Estimates, from a fitted model

Columns: ML-estimated elastic constant C11 [GPa]; ML-estimated average volume per atom [Å³/atom]; ML-estimated total thermal conductivity [W/mK]; ML-estimated heat of formation [eV atom⁻¹]
HoNi2B2N is 320 10.6 22 -0.78
Cd2LaPd2 is 110 22 28 -0.62
BaNb2O11V2 is 150 15.0 2.2 -2.80
Ca0.58Pr1.42CoO4 is 230 12.6 2.3 -2.87
Cd0.3O0.7 is 170 12.7 4.0 -0.80
Mo3Sm is 250 18.5 27 0.08
CdCoF5 is 100 13.5 2.5 -2.22
Se0.88S0.12 is 19 27 1.1 0.01
CuF5Sc is 90 13.4 3.0 -3.21
Li6P5Tb3 is 130 17.8 3.4 -1.19
F2 is 6.3 15.2 2.3 -0.22
CeInNi9Ga3 is 210 13.4 10 -0.39
V0.8Ba0.2O1.01 is 280 11.5 4.9 -2.42
Cr23Ni54Si23 is 260 11.5 5.0 -0.38
Hf0.13Ti0.87 is 160 18.2 17 -0.03
Ta0.91W0.09 is 290 17.9 41 -0.03